Throughout this document, values are a machine-learned model's estimates of what the named functional would produce, not calculations or measurements. Some random noise has been added.

Density functional theory with ML-estimated HSE puts the binding energy (positive if they attract) (between neutral defects) for a pair made of Si-site Au and Si-site B (Au_Si–B_Si) in β-trisilicon tetranitride at 1.7 eV.
For the association energy (neutral pair from neutral constituents, positive = bound) of a nearest-neighbor Ag_Sn–N_O pair in rutile tin dioxide (P4_2/mnm, #136), ML-estimated HSE yields 0.9 eV.
The binding energy (positive if they attract) (between neutral defects) that ML-estimated HSE assigns to interstitial Mn next to interstitial Zn in rutile TiO2 (P42/mnm) is about 0.10 eV.
Question: For the complex formed when titanium at an interstitial site joins the vacancy-centred Se4V cluster in diamond-cubic Ge (remark: all defects neutral), what is the stepwise interstitial binding energy in ML-estimated HSE? Answer: 1.78 eV.
